Estimated by a model fitted to DFT

## alpha-Al2O3 (R-3c), Mg on Al's site next to W on Al's site
ML-HSE06 hybrid DFT results
association energy (positive = bound) for neutral pair from neutral constituents: 5.03 eV

## gallium mononitride, interstitial Be atom paired with substitutional Hf on the Ga site (Be_i–Hf_Ga)
ML-HSE06 hybrid DFT results
association energy (positive = bound) for Hf_Ga^• + Be_i^•• + 2 e⁻ → (Hf_Ga–Be_i)^•: -0.18 eV

## monoclinic hafnium(IV) oxide (P2_1/c, No. 14), substitutional Ta on the Hf site paired with substitutional Nb on the Hf site (TaHf–NbHf)
ML-predicted HSE06 hybrid DFT results
association energy (positive = bound) for neutral pair from neutral constituents: 0.37 eV

## beta-Si3N4 (P63/m), La on Si's site next to P on Si's site
ML-HSE06 hybrid DFT results
association energy (positive = bound) for n-type limit, EF = Ec: -0.71 eV

## 4H-carborundum (P6_3mc, No. 186), substitutional S on the Si site paired with substitutional Ag on the Si site (SSi–AgSi)
ML-HSE06 hybrid DFT results
association energy (positive = bound) for Ag_Si′′ + S_Si^•• → (Ag_Si–S_Si)^×: 2.17 eV

## indium monophosphide, substitutional Sr on the In site paired with substitutional As on the In site (SrIn–AsIn)
ML-HSE06 hybrid DFT results
association energy (positive = bound) for neutral pair from neutral constituents: 1.53 eV

## hexagonal lanthanum sesquioxide, interstitial Fe atom paired with substitutional Zr on the La site (Fe_i–Zr_La)
estimated HSE06 hybrid DFT results
association energy (positive = bound) for Zr_La′ + Fe_i′′ → (Zr_La–Fe_i)′′′: 0.56 eV

## h-BN (P63/mmc), Cl on N's site next to interstitial Na
surrogate HSE06 hybrid DFT results
association energy (positive = bound) for Cl_N^× + Na_i′ → (Cl_N–Na_i)′: 2.81 eV

## α-quartz silicon(IV) oxide, substitutional Te on the O site paired with substitutional Lu on the Si site (TeO–LuSi)
estimated HSE06 hybrid DFT results
association energy (positive = bound) for n-type limit, EF = Ec: 0.47 eV

## bixbyite diindium trioxide, interstitial H atom paired with substitutional Lu on the In site (H_i–Lu_In)
ML-estimated HSE06 hybrid DFT results
association energy (positive = bound) for neutral pair from neutral constituents: 0.09 eV

## hafnium zirconate (Pc, No. 7), interstitial H atom paired with substitutional Na on the Hf site (H_i–Na_Hf), chemically ordered alloy
ML-HSE06 hybrid DFT results
association energy (positive = bound) for Na_Hf′ + H_i^• → (Na_Hf–H_i)^×: 0.74 eV

## monoclinic zirconium(IV) oxide (P2_1/c, No. 14), O antisite on the Zr site paired with substitutional I on the O site (OZr–IO)
surrogate HSE06 hybrid DFT results
association energy (positive = bound) for I_O^•• + O_Zr^•• → (I_O–O_Zr)^••••: 1.42 eV